# A fitted model's guesses for possibly hypothetical materials

cubic MgZr3O (Pm-3m) was studied in ML-r2SCAN, where its modulus of elasticity in tension equals 119 GPa.

Within ML-r2SCAN+U, PbY4Ni3O14 (R-3m) is found to have a modulus of elasticity in tension of 278 GPa.

Within ML-r2SCAN, tetragonal MgPt5Be4 (P4/mmm) is found to have a modulus of elasticity in tension of 253 GPa.

orthorhombic Al6NiCo5 (Immm) was studied in ML-r2SCAN, where its modulus of elasticity in tension equals 278 GPa.

Within ML-r2SCAN, trigonal CaCr2Ge21Ir6 (P3m1) is found to have a modulus of elasticity in tension of 166 GPa.

Within ML-r2SCAN+rVV10, monoclinic Y6Se7 (P21/m) is found to have a modulus of elasticity in tension of 98 GPa.

Bi2Te3 (R-3) was studied in ML-r2SCAN+rVV10, where its modulus of elasticity in tension equals 35.9 GPa.

Within ML-r2SCAN, SrRh3O6 (Cmcm) is found to have a modulus of elasticity in tension of 124 GPa.

Within ML-r2SCAN, orthorhombic DyHoErTmO6 (Ibca) is found to have a modulus of elasticity in tension of 194 GPa.

Within ML-r2SCAN, trigonal LaAl24Pt12Rh3 (P3m1) is found to have a modulus of elasticity in tension of 152 GPa.

Within ML-r2SCAN, monoclinic InGa2CrTe6 (C2/c) is found to have a modulus of elasticity in tension of 53 GPa.

orthorhombic RuCaNi2Ge2 (Pmn21) was studied in ML-r2SCAN, where its modulus of elasticity in tension equals 152 GPa.

Within ML-r2SCAN, tetragonal V5Si2B (I4/mcm) is found to have a modulus of elasticity in tension of 385 GPa.

monoclinic Ca2ScCu2 (C2/c) was studied in ML-r2SCAN+rVV10, where its modulus of elasticity in tension equals 46.5 GPa.

rhombohedral LiCu (R-3m) was studied in ML-r2SCAN, where its modulus of elasticity in tension equals 54 GPa.

orthorhombic La6WSn (Amm2) was studied in ML-r2SCAN, where its modulus of elasticity in tension equals 41.6 GPa.

Within ML-r2SCAN+D4, CsTaSiS5 (P-1) is found to have a modulus of elasticity in tension of 30.0 GPa.

Cu2ZnSiTe2Se2 (C2) was studied in ML-r2SCAN, where its modulus of elasticity in tension equals 78 GPa.

hexagonal Pr3YHf2Ta6Be12 (P-6m2) was studied in ML-r2SCAN, where its modulus of elasticity in tension equals 146 GPa.

tetragonal Ag2HgSiSe4 (I-42m) was studied in ML-r2SCAN+rVV10, where its modulus of elasticity in tension equals 36.6 GPa.

Within ML-r2SCAN, cubic MgWRhPt (F-43m) is found to have a modulus of elasticity in tension of 154 GPa.

Within ML-r2SCAN+U, orthorhombic TlMnO2 (Cmcm) is found to have a modulus of elasticity in tension of 39.5 GPa.

BaPtSe (P-6m2) was studied in ML-r2SCAN+rVV10, where its modulus of elasticity in tension equals 86 GPa.

orthorhombic Y3Mg2Pt2ZnAl (Amm2) was studied in ML-r2SCAN, where its modulus of elasticity in tension equals 86 GPa.

Within ML-r2SCAN, monoclinic Y(SeO3)F (P21/m) is found to have a modulus of elasticity in tension of 57 GPa.

Within ML-r2SCAN, Hf3GeFe4 (P4/mmm) is found to have a modulus of elasticity in tension of 222 GPa.

monoclinic SrPd2Te4 (P21/m) was studied in ML-r2SCAN, where its modulus of elasticity in tension equals 36.6 GPa.

triclinic CsK3RbBa3Cu4P4 (P-1) was studied in ML-r2SCAN+rVV10, where its modulus of elasticity in tension equals 22.2 GPa.

Within ML-r2SCAN, tetragonal Rb2AgGe3Sb (P4/mmm) is found to have a modulus of elasticity in tension of 30.2 GPa.

orthorhombic BaNH (barium imide) (Pnma) was studied in ML-r2SCAN, where its modulus of elasticity in tension equals 59 GPa.

V5Ge2C (I4/mcm) was studied in ML-r2SCAN, where its modulus of elasticity in tension equals 302 GPa.

Within ML-r2SCAN, orthorhombic Th3VIrGa2 (Imm2) is found to have a modulus of elasticity in tension of 98 GPa.